Estimates, from a fitted model

# ML-estimated band-gap energy [eV]; ML-estimated shear modulus [gigapascals]; ML-estimated highest zone-center phonon frequency [THz]
Al1 O6 Ta1 W1 | 1.54 120 26
Ba1 N2 Ti1 | 1.64 49 24
TiFeHg3As4O16 | 2.63 31 28
Li0.12Na0.88NiO2 | 0.71 59 19
NdBiP2O8 | 4.42 46 33
cubic Br2 Te2 Zn3 (I2_13) | 2.78 13 7.0
monoclinic Br7 K1 Se1 (Pc) | 1.96 5.7 7.3
Cu2Eu0.82Cd0.18GeS4 | 2.25 28 12
monoclinic O7 Sc2 Zr2 (P2_1/c) | 4.77 100 24
cubic Cs2SnI1.34Cl4.66 (Fm-3m) | 3.03 5.5 8.7
Ce0.91Gd0.09O2 | 3.16 80 15
AlN0.7As0.3 | 2.43 80 21
BaSe0.85S0.15 | 3.29 24 5.0
Mg0.4Ni0.6As2O6 | 3.87 51 28
Br1 I1 Zn1 | 4.52 7.6 7.0
La2Ta0.5AgSb0.5O6 | 3.25 51 23